| Crystal | Theory | Remark | Mass density [g/cm^3] |
|---|---|---|---|
| Ge34Te59Se7 glass | ML-r2SCAN+rVV10 | a learned potential made the glass | 5.31 |